Task: estimate the ML-r2SCAN with HSE06 band edges result for Y₂Au deposited on GaAs(001) (remark: this method failed a lab check).
Answer: electron barrier 0.19 eV

Q: What does ML-r2SCAN with HSE06 band edges give for YIn₃ deposited on AlGaSb₂(110) (remark: this method failed a lab check)?
A: The electron barrier is 0.35 eV.

Q: What does ML-r2SCAN with HSE06 band edges give for Zr₂Si deposited on AlGaN₂(0001̄) (remark: this method failed a lab check)?
A: The electron barrier is 1.62 eV.

Task: estimate the ML-r2SCAN with HSE06 band edges result for ScB12 on InAlP2(001) (remark: this method failed a lab check).
Answer: electron barrier 0.82 eV